Properties predicted by machine learning for known or invented materials (not first-principles results)

crystal; symmetry; method; static dielectric constant
rhombohedral Hf2Mg8Zr3N12; R-3m; ML-r2SCAN; 42.9
Cs4Bi3Te2Se14; Cc; ML-r2SCAN+rVV10; 17.7
rhombohedral AgCoPO4; R3m; ML-r2SCAN+U and HSE06; 10.0
monoclinic Cs9In2GaS9; C2/m; ML-r2SCAN; 8.9
warwickite MgGaO(BO3); -; ML-r2SCAN; 9.3
orthorhombic C12H13FO4; Fmm2; ML-r2SCAN and r2SCAN+rVV10; 3.63
orthorhombic Sc2Se3O12; Pbcn; ML-r2SCAN; 7.5
CuMg2GaS4; I-42m; ML-r2SCAN; 7.6